Estimates, from a fitted model

ML-estimated modulus of compression of NP is 74 GPa at RT.